Machine-learning estimates, not calculations

At the ML-predicted r²SCAN+rVV10 level, Fm-3m Co2MnSi(110) on Fm-3m Au(110) shows a work of separation of 3.03 J/m².
According to ML-predicted r²SCAN+rVV10, a Ni3B(001) [Pnma]/Au(111) [Fm-3m] stack has a work of separation of 3.05 J/m².
According to ML-predicted r²SCAN+rVV10, a Nb3Te(111) [Pm-3n]/Tm2O2S(0001) [P-3m1] stack (remark: this method failed a lab check: work of separation) has a work of separation of 2.28 J/m².
At the ML-predicted r²SCAN+rVV10 level, a TiIr3(110) [Pm-3m]/Sb2Se3(101) [Pnma] stack (remark: this method failed a lab check: work of separation) shows a work of separation of 2.67 J/m².
At the ML-predicted r²SCAN+rVV10 level, a PtSn(10-11) [P63/mmc]/BaPd(010) [Cmcm] stack shows a work of separation of 1.77 J/m².
At the ML-predicted r²SCAN+rVV10 level, an YB2(11-20) [P6/mmm]/NbRu(111) [P4/mmm] stack shows a work of separation of 3.95 J/m².
At the ML-predicted r²SCAN+rVV10 level, a ZrTe5(010) [Cmcm]/Nb2AlC(0001) [P63/mmc] stack shows a work of separation of 2.15 J/m².
At the ML-predicted r²SCAN+rVV10 level, a LaLuO3(100) [Pnma]/MgAl2O4(110) [Fd-3m] stack shows a work of separation of 2.75 J/m².
At the ML-predicted r²SCAN+rVV10 level, a PaIr3(111) [Pm-3m]/HfIr3(110) [Pm-3m] stack shows a work of separation of 4.66 J/m².
At the ML-predicted r²SCAN+rVV10 level, a Ba3As14(010) [P21/c]/SrSnO3(001) [Pnma] stack shows a work of separation of 0.7 J/m².
At the ML-predicted r²SCAN+rVV10 level, a MoN(10-10) [P63mc]/HfSi2(010) [Cmcm] stack shows a work of separation of 3.23 J/m².
At the ML-predicted r²SCAN+rVV10 level, a MoB2(10-14) [R-3m]/RbLaSe2(0001) [R-3m] stack (remark: this method failed a lab check: work of separation) shows a work of separation of 0.53 J/m².
At the ML-predicted r²SCAN+rVV10 level, CuZn(110) in contact with rock salt-type ScN(001) (remark: this method failed its lab check) shows a work of separation of 1.24 J/m².
At the ML-predicted r²SCAN+rVV10 level, a BaTiO3(11-20) [R3m]/SiO2(100) [P41212] stack shows a work of separation of 3.15 J/m².
According to ML-predicted r²SCAN+rVV10, an Ag2F(01-11) [P-3m1]/ZrH2(101) [I4/mmm] stack has a work of separation of 2.19 J/m².
According to ML-predicted r²SCAN+rVV10, Pnma PdSi(101) on F-43m ZnSe(111)A (remark: this method failed a lab check: work of separation) has a work of separation of 0.85 J/m².
According to ML-predicted r²SCAN+rVV10, a Ba3P4(010) [Fdd2]/BaTiO3(010) [Amm2] stack has a work of separation of 1.07 J/m².
At the ML-predicted r²SCAN+rVV10 level, a Ru4Si3(001) [Pnma]/V(110) [Im-3m] stack shows a work of separation of 4.93 J/m².
At the ML-predicted r²SCAN+rVV10 level, a La3TaO7(100) [Cmcm]/Sr2B2O5(001) [P21/c] stack shows a work of separation of 0.97 J/m².
According to ML-predicted r²SCAN+rVV10, a MnSe(100) [Fm-3m]/Ca2Ge(001) [Pnma] stack has a work of separation of 1.1 J/m².
At the ML-predicted r²SCAN+rVV10 level, a NaInSe2(10-11) [R-3m]/TlBiS2(0001) [R-3m] stack shows a work of separation of 0.49 J/m².
According to ML-predicted r²SCAN+rVV10, a Nb3Te(111) [Pm-3n]/ZrSi(001) [Cmcm] stack has a work of separation of 3 J/m².
According to ML-predicted r²SCAN+rVV10, Ce(111) in contact with rock salt-type VC(001) (remark: this method has passed no lab check, and failed one on pairs that react) has a work of separation of 2.94 J/m².
According to ML-predicted r²SCAN+rVV10, Cd(0001) in contact with Mn5Si3-type Ti5Si3(10−10) (remark: this method has passed no lab check, and failed one on pairs that react) has a work of separation of 1.68 J/m².
At the ML-predicted r²SCAN+rVV10 level, a CaO2(001) [I4/mmm]/CeO2(110) [Fm-3m] stack shows a work of separation of 0.83 J/m².
According to ML-predicted r²SCAN+rVV10, a WC(11-20) [P-6m2]/B13C2(01-12) [R-3m] stack has a work of separation of 5.32 J/m².
At the ML-predicted r²SCAN+rVV10 level, a Cu(111) [Fm-3m]/LaNi2(100) [Fd-3m] stack shows a work of separation of 2.98 J/m².
According to ML-predicted r²SCAN+rVV10, a Tm(0001) [P63/mmc]/BaAgP(0001) [P63/mmc] stack (remark: this method failed a lab check: work of separation) has a work of separation of 1.26 J/m².
At the ML-predicted r²SCAN+rVV10 level, a Ni(100) [Fm-3m]/C(111) [Fd-3m] stack (remark: this method failed a lab check: work of separation) shows a work of separation of 4.55 J/m².
At the ML-predicted r²SCAN+rVV10 level, an Al(110) [Fm-3m]/GaF3(10-14) [R-3c] stack (remark: this method failed a lab check: work of separation) shows a work of separation of 1.72 J/m².
At the ML-predicted r²SCAN+rVV10 level, Ta(110) in contact with wurtzite-type GaN(11−20) (remark: this method failed its lab check) shows a work of separation of 3.2 J/m².
According to ML-predicted r²SCAN+rVV10, a CaPtO3(010) [Cmcm]/HfO2(110) [Fm-3m] stack has a work of separation of 1.4 J/m².